* La3Si–a-HfO2 interface, with 7 O/nm² at the interface: ML-r2SCAN meta-GGA (remark: a learned potential made the glass) unrelaxed work of adhesion 3.38 J m⁻²
* Li3Pd8(1-10) surface (P-1, no. 2): ML-r2SCAN meta-GGA surface energy per unit area 1.35 J m⁻²
* C6H4Cu2N2S2 (Ama2, no. 40): ML-r²SCAN+rVV10 effective mass of holes 1.69 m0
* amorphous Zn55Mg22Al17Ga6 oxide: ML-r2SCAN meta-GGA (remark: a learned potential made the glass) ε_s 10.8
* amorphous SiO2/HfO2 with a mixed-oxide dipole layer (75% W, 25% Na): ML-r2SCAN meta-GGA (remark: a learned potential made the glass; this method failed a lab check; the HfO2 is largely crystalline) ΔV_th -0.670 V
* Tm4TiN5(310) surface (I4/m, no. 87): ML-r2SCAN meta-GGA work function φ 2.07 eV
* ordered AlSb0.5As0.5 (I-42d, no. 122): ML-r²SCAN+rVV10 effective mass of holes 0.48 m0
* NbIr on ZnO(000-1): ML-r²SCAN with HSE06 band edges (remark: this method failed a lab check) n-type barrier height 0.05 eV
* Al16Si2B6O37 (I4/m), Mg on Al's site: ML-r²SCAN with HSE06 band edges (remark: further charges may be stable) (0/−) thermodynamic transition level above the valence band edge 1.77 eV
* monolayer Bi2Se3 on Au(100): ML-r²SCAN+rVV10 rigid work of separation 0.76 J m⁻²
* La8PdPt5 (I-4): ML-PBEsol+SOC room-temperature resistivity 175 μΩ-cm
* lithium calcium orthosilicate (I-42m, no. 121): ML-r²SCANh estimated E_gap 7.14 eV